Machine-learning estimates, not calculations

Task: estimate the estimated r2SCAN+rVV10 result for a film of tetragonal zirconia (001) on potassium magnesium fluoride (100).
Answer: work of separation per unit area 0.9 J/m^2

Task: estimate the estimated r2SCAN+rVV10 result for a film of strontium pyroniobate (010) on Sr₃Ti₂O₇ (001).
Answer: work of separation per unit area 1 J/m^2

Task: estimate the estimated r2SCAN+rVV10 result for a film of chromium (100) on monoclinic molybdenum dioxide (010).
Answer: work of separation per unit area 2.7 J/m^2

Q: What does estimated r2SCAN+rVV10 give for Pm-3n Nb3Sn(111) on Fm-3m Cs2PbCl6(111) (remark: this method failed a lab check: work of separation)?
A: The work of separation per unit area is 2.2 J/m^2.

Q: What does estimated r2SCAN+rVV10 give for a film of FeNi (001) on zirconium (0001)?
A: The work of separation per unit area is 3.9 J/m^2.

Q: What does estimated r2SCAN+rVV10 give for a film of TmTl (110) on HfPdSn (100) (remark: this method failed a lab check: work of separation)?
A: The work of separation per unit area is 2.2 J/m^2.

Task: estimate the estimated r2SCAN+rVV10 result for a film of Ta₂Ni (101) on Ho₂O₂Se (011̄1) (remark: this method failed a lab check: work of separation).
Answer: work of separation per unit area 2.2 J/m^2

Q: What does estimated r2SCAN+rVV10 give for the cobalt (0001)/tantalum monoboride (111) interface (remark: this method has passed no lab check, and failed one on pairs that react)?
A: The interface separation energy is 4.5 J/m^2.

Task: estimate the estimated r2SCAN+rVV10 result for a film of lanthanum indate (110) on tantalum(V) nitride (110).
Answer: work of separation per unit area 2 J/m^2

Q: What does estimated r2SCAN+rVV10 give for a film of YGe (010) on zinc tin phosphide (110) (remark: this method failed a lab check: work of separation)?
A: The work of separation per unit area is 1.7 J/m^2.

Q: What does estimated r2SCAN+rVV10 give for a film of platinum (100) on iridium (111)?
A: The work of separation per unit area is 4.7 J/m^2.

Task: estimate the estimated r2SCAN+rVV10 result for a film of beryllium (101̄1) on Ba₂NF (011̄2) (remark: this method failed a lab check: work of separation).
Answer: work of separation per unit area 0.7 J/m^2

Q: What does estimated r2SCAN+rVV10 give for a film of cesium dichloroiodide (112̄0) on V₂MoO₈ (010)?
A: The work of separation per unit area is 0.4 J/m^2.

Task: estimate the estimated r2SCAN+rVV10 result for a film of titanium monoselenide (101̄0) on tin diselenide (0001) (remark: this method failed a lab check: work of separation).
Answer: work of separation per unit area 0.3 J/m^2

Q: What does estimated r2SCAN+rVV10 give for a film of NbIr (100) on diyttrium carbide (0001)?
A: The work of separation per unit area is 3.7 J/m^2.

Q: What does estimated r2SCAN+rVV10 give for a film of tantalum diboride (101̄2) on Hf₃AlN (010)?
A: The work of separation per unit area is 4.5 J/m^2.